Properties predicted by machine learning

Crystal  Symmetry  Functional  Imaginary part of the dielectric function at 633 nm
BiW₂Ir₃  P4/mmm, No. 123  ML-DFT (r2SCAN)  31
BaZrPSe  R3m, No. 160  ML-DFT (r2SCAN)  3
Sr₄Ca₈Al₉InGa₂  P4/nmm, No. 129  ML-DFT (r2SCAN)  19
ScInSn  P-6m2, No. 187  ML-DFT (r2SCAN)  24
Bi5Cu4Te10  C2/m  ML-DFT (r2SCAN)  35
LiAlGe  I-42m, No. 121  ML-DFT (r2SCAN)  10
Au6ZnPd8  R-3  ML-DFT (r2SCAN)  17
Mg₃ZnAu₂  P4/mmm, No. 123  ML-DFT (r2SCAN)  12
WMoV₂  Pca2₁, No. 29  ML-DFT (r2SCAN)  28
MgAl₆Te₂  P-62m, No. 189  ML-DFT (r2SCAN)  37
PtGa₂  P2₁/c, No. 14  ML-DFT (r2SCAN)  13
Ba6Ca2RhPt  Fm-3m  ML-DFT (r2SCAN)  9
MgMo3  P4/mmm  ML-DFT (r2SCAN)  32
AgCo₅Ga₂  Immm, No. 71  ML-DFT (r2SCAN)  19
Sr₃PdAg₂  P4/mmm, No. 123  ML-DFT (r2SCAN)  12
platinic oxide  P4₂/mnm, No. 136  ML-DFT (r2SCAN)  3
GdAlO₂  R-3m, No. 166  ML-DFT (r2SCAN)  8
La₄Rh₁₂B₃Si  Im-3m, No. 229  ML-DFT (r2SCAN)  26
La3Co2Sn7  Cmmm  ML-DFT (r2SCAN)  23
La₂YP₃  P-3m1, No. 164  ML-r2SCAN+rVV10  8
La₈Ni₂Ru  C2/m, No. 12  ML-DFT (r2SCAN)  22
CoNiRh₄  C2/m, No. 12  ML-DFT (r2SCAN)  32
Ti₂NiZnPd₂Al₂  P-4m2, No. 115  ML-DFT (r2SCAN)  15
CaPd₆Al₄  P-6m2, No. 187  ML-DFT (r2SCAN)  15